# Neural-network predictions for real and hypothetical materials

When PdTe₂O₇ (P2₁/c) is calculated with ML-r2SCAN and HSE06, the static dielectric constant is 13.
We ran ML-r2SCAN+rVV10 on ScKCs₂As₂ (010) (Ibam) and found that its ionization energy is 1.7 eV.
When C₈H₈O₃ (P-1) (at 300 K) is calculated with ML-DFT-r2SCAN, the isotopically pure lattice thermal conductivity is 1.7 W/(m K).
We ran ML-r2SCAN+rVV10 on a learned potential's paths on Te vacancy hopping in La₂Te₃ (R-3m) (ion charge: -2, path: the easiest) and found that its migration barrier is 1.2 eV.
We ran ML-r2SCAN and r2SCAN+rVV10 on W2SeS3 (P-6m2) and found that its static dielectric constant is 11.
We ran ML-DFT-r2SCAN on a Pt₃Mg gate electrode on amorphous SiO₂ (remark: a learned potential made the glass; this method failed a lab check) and found that its effective work function is 4.1 eV.
We ran ML-DFT-r2SCAN on Sn₃ZnHf₂ (113) (P-4m2) and found that its work function is 4.3 eV.
We ran ML-DFT-r2SCAN on an InTi gate electrode on amorphous HfSiO₄, interfacial oxygen 4.5 nm⁻² (remark: a learned potential made the glass; this method failed a lab check) and found that its effective work function is 4.3 eV.
We ran ML-RPBE on Zr₃OC (0001) (R-3) and found that its adsorption energy of H by RPBE is -1.0 eV.
We ran ML-r2SCAN+rVV10 with HSE06 band edges on the ML MoSe₂/Tl(0001) interface (remark: this method failed a lab check) and found that its electron barrier is 0.4 eV.
We ran ML-DFT-r2SCAN on Ag₅PO₄S (001) (P4/nmm) (from the bulk band edges) and found that its ionization energy is 5.3 eV.
When a ScTa gate electrode on amorphous Al₂O₃ is calculated with ML-DFT-r2SCAN (remark: a learned potential made the glass), the unrelaxed work of separation is 4.0 J/m².
We ran ML-r2SCAN+rVV10 with HSE06 band edges on the ML antimonene/Ru(11-20) interface (remark: this method failed a lab check) and found that its electron barrier is 1.0 eV.
We ran ML-r2SCAN with HSE06 band edges on ZrPd₃/GaSb(001) (remark: this method failed a lab check) and found that its electron barrier is 0.4 eV.
We ran ML-DFT-r2SCAN on BP (P6₃mc) and found that its electronic permittivity by r2SCAN is 9.
We ran ML-r2SCAN+rVV10 on 2L-CuLaP₂Se₆ (remark: this method failed a lab check) and found that its work of separation is 0.27 J/m².
We ran ML-r2SCAN+rVV10 on a-Ga₂₄Ge₂₁Sb₉Se₄₆ (remark: a learned potential made the glass) and found that its density is 5.0 g/cm³.
When amorphous Bi61Ga20Nb19 oxide is calculated with ML-r2SCAN+rVV10 (remark: a learned potential made the glass), the formation energy is -1.8 eV/atom.
When amorphous La65H28B7 at 2.455 g/cm³ is calculated with ML-r2SCAN+rVV10 (remark: a learned potential made the glass), the formation energy is -0.2 eV/atom.
When Mg on Au's site in Au2O3 (Fdd2) is calculated with ML-r2SCAN with HSE06 band edges (remark: further charges may be stable), the transition level above valence band (+1/0) is 0.5 eV.
When the ML SnO/Sb(01-12) interface is calculated with ML-r2SCAN+rVV10 with HSE06 band edges (remark: this method failed a lab check), the electron barrier is 1.9 eV.
We ran ML-DFT-r2SCAN on SnCa₂O₄ (011) (P2₁) (from the bulk band edges) and found that its ionization energy is 5.5 eV.
We ran ML-r2SCAN+rVV10 on AlCsBr₄ (Pnma) and found that its shear modulus is 4.5 GPa.
We ran ML-DFT-r2SCAN on AuIr₂Ag₂Ni₂Ga₃Y₈ (P-4m2) and found that its plasma frequency is 3.6 eV.